{"compound": "trigonal Sc2PaGa4Cu10Ru3", "space_group": "P-3m1, trigonal", "system": "(10-12) face", "method": "ML-r2SCAN", "E_surf [J/m2]": 1.57}
{"compound": "hexagonal Y6RhSb2", "space_group": "P-62m, hexagonal", "system": "(10-10) face", "method": "ML-r2SCAN", "vacuum work function [eV]": 3.06}
{"compound": "monoclinic BaAuScTe3", "space_group": "P2_1, monoclinic", "method": "ML-r2SCAN+rVV10", "estimated E_gap [eV]": 0.64}
{"compound": "PrNdF6", "space_group": "Pmc21", "method": "ML-HSE06", "remark": "4f levels left out", "estimated E_gap [eV]": 9.73}
{"compound": "tetragonal Mg9GaSn2", "space_group": "P4/mmm, tetragonal", "system": "(101) face", "method": "ML-r2SCAN", "vacuum work function [eV]": 3.64}
{"compound": "RbTlGa2F8", "space_group": "I-4", "method": "ML-r2SCAN", "estimated E_gap [eV]": 5.36}
{"compound": "orthorhombic AcScMoO6", "space_group": "Pbam, orthorhombic", "system": "calculated at 300 K", "method": "ML-r2SCAN", "lattice thermal conductivity κ_pure of isotopically pure material [W/(m K)]": 2.59}
{"compound": "LuYO3", "space_group": "C2", "method": "ML-r2SCAN", "static k value": 12.9}